Machine-learning estimates, not calculations

According to ML-estimated HSE06, the C_Hf-K_i complex in ferroelectric orthorhombic HfO2 (remark: shallow levels aren't counted) has a transition level above valence band (-1/-3) of 4.76 eV.